film of Pt(111) on NaTaO<sub>3</sub>(010) (orthorhombic perovskite structure); ML-r²SCAN+rVV10 (remark: this method failed a lab check); W<sub>sep</sub>: 0.71 J m-2
film of Ni(111) on Pd<sub>2</sub>Si(11−21) (Fe2P structure); ML-r²SCAN+rVV10 (remark: this method failed a lab check); W<sub>sep</sub>: 3.62 J m-2
Ga(010) on Al-ended LiAlO2(101) (γ-LiAlO2 structure); ML-r²SCAN+rVV10 (remark: this method failed a lab check); W<sub>sep</sub>: 1.23 J m-2
K(110) on LaOBr(001) (matlockite structure); ML-r²SCAN+rVV10 (remark: this method failed a lab check); W<sub>sep</sub>: 0.19 J m-2